# Predictions of a model fitted to DFT for materials that may not exist (not first-principles results)

[ML-DFT-r2SCAN] Ti2Co2Fe2GeSi (space group P-4m2, #115): interband part of Im ε(ω) at a photon energy of 1 eV = 12.2
[ML-DFT-r2SCAN] Li2AlIn (space group F-43m): interband part of Im ε(ω) at a photon energy of 1 eV = 10.8
[ML-DFT-r2SCAN] Ta2Si3Ge3P4 (space group Pmc2_1, #26): interband part of Im ε(ω) at a photon energy of 1 eV = 10.4
[ML-DFT-r2SCAN] V5GeMn4 (space group P42/mmc): interband part of Im ε(ω) at a photon energy of 1 eV = 30.7
[ML-DFT-r2SCAN] Sr3Co2Zn7 (space group R-3m, #166): interband part of Im ε(ω) at a photon energy of 1 eV = 39.6
[ML-DFT-r2SCAN] ZrNbSnB (space group P-6m2, #187): interband part of Im ε(ω) at a photon energy of 1 eV = 31.2
[ML-DFT-r2SCAN] Sr2Li2Ga (space group P4/mbm, #127): interband part of Im ε(ω) at a photon energy of 1 eV = 28.0
[ML-DFT-r2SCAN] FeRh2Ga4 (space group I4/mmm, #139): interband part of Im ε(ω) at a photon energy of 1 eV = 35.4
[ML-DFT-r2SCAN] La3PtPd2 (space group Cmmm): interband part of Im ε(ω) at a photon energy of 1 eV = 6.7
[ML-DFT-r2SCAN] Y2ScIr2 (space group P4/mbm, #127): interband part of Im ε(ω) at a photon energy of 1 eV = 36.2
[ML-DFT-r2SCAN] Ca6Zr10Al2Ag3Pd (space group P63/mmc): interband part of Im ε(ω) at a photon energy of 1 eV = 39.5
[ML-DFT-r2SCAN] MnGa2MoPd2Ru2 (space group P4mm, #99): interband part of Im ε(ω) at a photon energy of 1 eV = 38.2
[ML-DFT-r2SCAN] Y2RhPd3Ga4 (space group P-4m2, #115): interband part of Im ε(ω) at a photon energy of 1 eV = 33.8
[ML-DFT-r2SCAN] Sr3Mg3Cu6Si8Ag3 (space group I-4m2, #119): interband part of Im ε(ω) at a photon energy of 1 eV = 19.4
[ML-DFT-r2SCAN] YSc3Zn2In2Au2 (space group C2/m, #12): interband part of Im ε(ω) at a photon energy of 1 eV = 34.2
[ML-DFT-r2SCAN] Zr3RhAl3Si2 (space group P-62m, #189): interband part of Im ε(ω) at a photon energy of 1 eV = 28.7
[ML-DFT-r2SCAN] AuInTe2 (space group P-4m2): interband part of Im ε(ω) at a photon energy of 1 eV = 4.31
[ML-DFT-r2SCAN] Ba2MgAl3Zn3Ga (space group P-6m2, #187): interband part of Im ε(ω) at a photon energy of 1 eV = 24.9
[ML-DFT-r2SCAN] PrAu3Tl2 (space group P6_3/mmc, #194): interband part of Im ε(ω) at a photon energy of 1 eV = 53.5
[ML-DFT-r2SCAN] Zr2Rh5Si3 (space group Cmc2_1, #36): interband part of Im ε(ω) at a photon energy of 1 eV = 32.4
[ML-DFT-r2SCAN] La8Fe8CuGe4Pd (space group C2/m, #12): interband part of Im ε(ω) at a photon energy of 1 eV = 33.6
[ML-DFT-r2SCAN] IrV2In2 (space group Pmmn, #59): interband part of Im ε(ω) at a photon energy of 1 eV = 33.2
[ML-r²SCAN+rVV10] Cu3AlP2 (space group Pmm2, #25): interband part of Im ε(ω) at a photon energy of 1 eV = 11.8
[ML-DFT-r2SCAN] Sc2CoSi2 (space group C2/m, #12): interband part of Im ε(ω) at a photon energy of 1 eV = 28.5